Estimates for ideal, clean interfaces

Formula, Method, Remark, Work of separation W_sep [J/m²]
CsHgF3(100) with a TiRu(100) overlayer, ML-estimated r2SCAN+rVV10, this method failed a lab check: work of separation, 4.9
MoP(10-10) with a ZrMo2(110) overlayer, ML-estimated r2SCAN+rVV10, -, 4.24
P4/mmm CuAu(001) on Fd-3m Bi2Ru2O7(100), ML-estimated r2SCAN+rVV10, -, 2.02
Im-3m V(111) on P63mc InN(0001)B, ML-estimated r2SCAN+rVV10, this method failed a lab check: work of separation, 5.44